Machine-learning estimates for materials that may not exist:

When CaIr (R-3m) is calculated with ML-r2SCAN+rVV10, the DOS at EF is 0.60 per eV per atom.
When a tin dopant on a phosphorus site in ordered InAs0.25P0.75 (#38) (at the allowed chemical potentials that minimize its formation energy) is calculated with ML-r2SCAN+rVV10 with HSE06 band edges (remark: further charges may be stable), the energy of formation for net charge 0 with the electron chemical potential at the VBM is 1.39 eV.
We ran ML-r²SCAN on MnPt3Zn2 (#123) and found that its electronic density of states at the Fermi level N(EF) is 0.221 per eV per atom.
We ran ML-r²SCAN on MgTa2Al4 (I4/mmm) and found that its reflectivity for light of wavelength 650 nm is 51.4 %.